# Properties predicted by machine learning for possibly hypothetical materials (not simulated directly)

compound, symmetry, system, method, result
Sr2Sc2O5, Ima2, at 300 K, ML-r²SCAN, isotopically pure lattice thermal conductivity 3.10 W/(m K)
MoGdO4Cl, Fddd, T = 300 K, ML-r²SCAN, isotopically pure lattice thermal conductivity 1.67 W/(m K)
WMg2SrN4, Pmn21, T = 300 K, ML-r²SCAN, isotopically pure lattice thermal conductivity 10.0 W/(m K)
Te3Se, P3121, T = 300 K, ML-r²SCAN+rVV10, isotopically pure lattice thermal conductivity 1.38 W/(m K)
SnZnSi4O10, P4/ncc, T = 300 K, ML-r²SCAN, isotopically pure lattice thermal conductivity 1.39 W/(m K)
GaAg2BS4, I-4, -, ML-r²SCAN+rVV10, mean lattice thermal conductivity with one isotope of each element at 300 K by the Boltzmann equation in r2SCAN 0.92 W/(m K)
Li2KBN2, I4/mmm, T = 300 K, ML-r²SCAN, isotopically pure lattice thermal conductivity 4.4 W/(m K)
MgSiO3, Pnma, -, ML-r²SCAN, mean lattice thermal conductivity with one isotope of each element at 300 K by the Boltzmann equation in r2SCAN 16.8 W/(m K)
ordered Zn0.5Cd0.5Se, R3m, T = 300 K, ML-r²SCAN+rVV10, isotopically pure lattice thermal conductivity 5.9 W/(m K)
Rb2HfSeS2, Cmcm, temperature: 300, ML-r²SCAN+rVV10, mean lattice thermal conductivity with one isotope of each element at 300 K by the Boltzmann equation in r2SCAN 0.93 W/(m K)
ordered RbAgSe0.5S0.5, Amm2, temperature: 300, ML-r²SCAN+rVV10, mean lattice thermal conductivity with one isotope of each element at 300 K by the Boltzmann equation in r2SCAN 0.63 W/(m K)
VGaMgO4, Imma, T = 300 K, ML-r²SCAN+U, isotopically pure lattice thermal conductivity 31.8 W/(m K)